Output of a DFT surrogate for known or invented materials

- In2AsP (001) covered by ScAs: ML-r²SCAN with HSE06 band edges (remark: this method failed a lab check) n-type barrier height 0.02 eV
- Si (111) covered by ZrNi, with B segregation: ML-r²SCAN with HSE06 band edges (remark: this method failed a lab check) n-type barrier height 0.42 eV